{"formula": "TaB(111)/Pd(001) interface", "xc": "ML-r²SCAN+rVV10", "remark": "this method failed a lab check", "interfacial work of separation [J m⁻²]": 4.75}
{"formula": "Ba(110) on W2C(111) (ζ-Fe2N structure)", "xc": "ML-r²SCAN+rVV10", "remark": "this method failed a lab check", "interfacial work of separation [J m⁻²]": 2.12}
{"formula": "SnO2(100)/NiAl(110) interface", "xc": "ML-r²SCAN+rVV10", "remark": "this method failed a lab check", "interfacial work of separation [J m⁻²]": 2.11}
{"formula": "TiO2-terminated BaTiO3(001)/Cu(001) interface", "xc": "ML-r²SCAN+rVV10", "remark": "this method failed a lab check", "interfacial work of separation [J m⁻²]": 1.39}
{"formula": "RhSi(001)/TiAl(101) interface", "xc": "ML-r²SCAN+rVV10", "remark": "this method failed a lab check", "interfacial work of separation [J m⁻²]": 3.42}
{"formula": "Bi(0001) on VC(001) (rock salt structure)", "xc": "ML-r²SCAN+rVV10", "remark": "this method failed a lab check", "interfacial work of separation [J m⁻²]": 0.63}
{"formula": "LiNbO3(11−20)/Bi(0001) interface", "xc": "ML-r²SCAN+rVV10", "remark": "this method failed a lab check", "interfacial work of separation [J m⁻²]": 0.31}
{"formula": "Cr(110) on NaCl(110) (rock salt structure)", "xc": "ML-r²SCAN+rVV10", "remark": "this method failed a lab check", "interfacial work of separation [J m⁻²]": 0.74}
{"formula": "C-terminated MoC(0001)/Ga(010) interface", "xc": "ML-r²SCAN+rVV10", "remark": "this method failed a lab check", "interfacial work of separation [J m⁻²]": 3.94}
{"formula": "Hf-terminated SrHfO3(010)/Sr(111) interface", "xc": "ML-r²SCAN+rVV10", "remark": "this method failed a lab check", "interfacial work of separation [J m⁻²]": 1.41}
{"formula": "CuPd(110) on NiGe(011) (MnP structure)", "xc": "ML-r²SCAN+rVV10", "remark": "this method failed a lab check", "interfacial work of separation [J m⁻²]": 2.87}
{"formula": "MgGa2O4(001)/Bi(0001) interface", "xc": "ML-r²SCAN+rVV10", "remark": "this method failed a lab check", "interfacial work of separation [J m⁻²]": 0.37}
{"formula": "Pb(001) on Mo-ended SrMoO3(001) (cubic perovskite structure)", "xc": "ML-r²SCAN+rVV10", "remark": "this method failed a lab check", "interfacial work of separation [J m⁻²]": 0.91}
{"formula": "MoB(110)/Bi(0001) interface", "xc": "ML-r²SCAN+rVV10", "remark": "this method failed a lab check", "interfacial work of separation [J m⁻²]": 1.15}
{"formula": "Mo(110) on ThO2(111) (fluorite structure)", "xc": "ML-r²SCAN+rVV10", "remark": "this method failed a lab check", "interfacial work of separation [J m⁻²]": 1.54}
{"formula": "Bi(0001) on ZrSi2(111) (C49 structure)", "xc": "ML-r²SCAN+rVV10", "remark": "this method failed a lab check", "interfacial work of separation [J m⁻²]": 0.68}